Estimated by a model fitted to DFT

monoclinic HfO2 (space group P21/c), B on Hf's site next to interstitial O
functional: ML-estimated HSE06
reaction energy gain for B_Hf(-1) + O_i(0) → B_Hf–O_i(-1): 0.8 eV

wurtzite GaN (space group P63mc), Sn at a site normally held by Ga paired with In on the Ga sublattice at nearest-neighbour distance
functional: ML-HSE06
binding energy (positive if they attract) (between neutral defects): -0.02 eV

Hf0.5Zr0.5O2 in hafnia's polar orthorhombic form, with Hf and Zr in alternate (001) planes, O_Zr substitution paired with a Fe interstitial
functional: ML-predicted HSE06
binding energy (positive if they attract) (O_Zr(-2) + Fe_i(+1) → O_Zr–Fe_i(-1)): 2.34 eV

monoclinic ZrO2 (space group P21/c), O_Zr substitution paired with a Fe interstitial
functional: estimated HSE06
reaction energy gain for O_Zr(0) + Fe_i(+2) → O_Zr–Fe_i(+2): 1.49 eV

monoclinic Ga2O3, extra Cl atom between lattice sites directly beside substitutional W on the Ga site
functional: ML-estimated HSE06
pair binding energy (W_Ga(+3) + Cl_i(+1) → W_Ga–Cl_i(+4)): -0.98 eV

4H-SiC, single Li interstitial and the Ni interstitial on neighbouring sites
functional: estimated HSE06
binding energy (positive if they attract) (Fermi level at mid-gap): 0.5 eV

θ-Al2O3 (space group C2/m), complex of Cu on the Al site and Ga in place of one Al atom
functional: ML-predicted HSE06
binding energy (positive if they attract) (Cu_Al(+1) + Ga_Al(0) → Cu_Al–Ga_Al(+1)): -0.01 eV